Neural-network predictions for materials that may not exist (not simulated directly):

ML-r²SCAN+rVV10 run on rhombohedral SrZrN₂(10-14) on rhombohedral RbTmS₂(0001) (remark: this method failed a lab check) finished: ideal work of separation = 0.28 J m-2